These notes report only estimates from a machine-learned model of what the named methods would give, not calculations or measurements. Some random noise has been added.

Our ML-HSE06 estimate of the pair binding strength (energy by which the neutral pair lies below its separate neutral constituents) for a pair of adjacent defects in silicon comprising substitutional Be and Ta at an interstitial site is 2.2 eV.
Property: binding energy (neutral pair relative to its separate neutral parts, positive if bound); system: the nearest-neighbour pair of an interstitial Zn atom and Au on the Si sublattice in SiGe, ordered as zinc blende (the real alloy is random); ML-HSE06 value: 1.9 eV.
The segregation energy (negative when the best interface site is more stable than a site inside the semiconductor) that ML-r2SCAN assigns to the RuO2 (rutile type)/SiGe(110) interface with substitutional P on the Si site (remark: an idealized interface) is about -1.25 eV.
For an interface between Zr5Te4 and Si(110) containing Be substituting for Si (remark: an idealized interface), the ML-r2SCAN segregation energy (negative when the best interface site is more stable than a site inside the semiconductor) is -2.4 eV.
Result for N at a site normally held by Si at the junction of HfSi and SiGe(110) (remark: an idealized interface), ML-r2SCAN level, bulk-to-interface transfer energy (dopant energy at the best interface site minus that in the semiconductor): -2.7 eV.
System: the Co-on-Si substitution paired with substitutional Fe on the Si site at nearest-neighbour distance in silicon; functional: ML-HSE06; pairing energy (isolated neutral defects minus neutral pair, positive if bound): 0.7 eV.
